| Crystal | Symmetry | Case | Method | Remark | Charge-state transition level (+/0) referenced to the VBM [eV] |
|---|---|---|---|---|---|
| InP | F-43m, cubic | phosphorus on the indium site (PIn) | ML-hybrid DFT (HSE06) | further charges may be stable | 1.11 |
| AgCd2InS4 | I-42m, tetragonal | chlorine-on-sulfur substitution (ClS) | ML-hybrid DFT (HSE06) | further charges may be stable | 1.75 |
| Ba3Zr2O7 | I4/mmm | K on Ba's site | ML-DD-RSH-CAM | further charges may be stable | 1.43 |
| LuNbO4 | Pnc2 | Re on Nb's site | ML-hybrid DFT (HSE06) | further charges may be stable | 2.81 |
| Nd2MgRuO6 | P21/c | Nd on Ru's site | ML-r2SCAN with HSE06 band edges | further charges may be stable; 4f levels left out | 0.63 |
| SrB2O4 | Pbcn, orthorhombic | chlorine-on-oxygen substitution (ClO) | ML-r2SCAN with HSE06 band edges | further charges may be stable | 4.62 |
| ordered Ga0.25Al0.75Sb | P-43m, cubic | scandium-on-aluminum substitution (ScAl) | ML-r2SCAN+rVV10 with HSE06 band edges | further charges may be stable | 0.01 |
| CuScO2 | R-3m, rhombohedral | oxygen-site vacancy (VO) | ML-hybrid DFT (HSE06) | further charges may be stable | 1.08 |
| SrSc2Si3O10 | P-31m, trigonal | zirconium-on-scandium substitution (ZrSc) | ML-r2SCAN with HSE06 band edges | further charges may be stable | 5.54 |
| Mg2SnO4 | Pbam | interstitial O | ML-hybrid DFT (HSE06) | further charges may be stable | 1.06 |
| Sr2TiO4 | P21/c, monoclinic | nickel-on-titanium substitution (NiTi) | ML-hybrid DFT (HSE06) | further charges may be stable | 0.92 |
| CuGaSeS | I212121, orthorhombic | platinum-on-copper substitution (PtCu) | ML-r2SCAN with HSE06 band edges | further charges may be stable | 0.56 |
| monoclinic SrAl2O4 | - | cobalt-on-strontium substitution (CoSr) | ML-DD-RSH-CAM | further charges may be stable | 2.36 |
| Zn2TiO4 | Pnma, orthorhombic | nitrogen-on-oxygen substitution (NO) | ML-r2SCAN with HSE06 band edges | further charges may be stable | 0.86 |
| Sm3O3(PO4) | P21/c, monoclinic | oxygen self-interstitial (O_i) | ML-r2SCAN with HSE06 band edges | further charges may be stable; 4f levels left out | 0.96 |
| Sc2WN4 | P-1, triclinic | scandium on the nitrogen site (ScN) | ML-r2SCAN with HSE06 band edges | further charges may be stable | 2.26 |
| CsK2Sb | Fm-3m, cubic | iron-on-antimony substitution (FeSb) | ML-hybrid DFT (HSE06) | further charges may be stable | 0.53 |
| SrWO4 | P21/c, monoclinic | chlorine-on-oxygen substitution (ClO) | ML-r2SCAN with HSE06 band edges | further charges may be stable | 3.87 |
| Al4Fe6O15 | R3, rhombohedral | iron on the aluminum site (FeAl) | ML-r2SCAN with HSE06 band edges | further charges may be stable | 1.10 |
| K18SbP5 | P-6m2, hexagonal | phosphorus on the potassium site (PK) | ML-r2SCAN with HSE06 band edges | further charges may be stable | 0.52 |
| Na2AuAs | Cmcm, orthorhombic | arsenic-site vacancy (VAs) | ML-DD-RSH-CAM | further charges may be stable | 0.88 |
| AgMgPO4 | P-1, triclinic | osmium-on-magnesium substitution (OsMg) | ML-r2SCAN with HSE06 band edges | further charges may be stable | 2.15 |
| In5AlS9 | P63cm, hexagonal | sulfur on the aluminum site (SAl) | ML-r2SCAN with HSE06 band edges | further charges may be stable | 1.02 |
| CaZrGeO5 | P-1, triclinic | carbon-on-oxygen substitution (CO) | ML-DD-RSH-CAM | further charges may be stable | 4.77 |